Approximate values from a learned model for known or invented materials (not calculations)

Calculations on V12Rh60B (space group P4/mmm) with ML-r²SCAN yield an elastic tensor component C$_{11}$ of 456 GPa.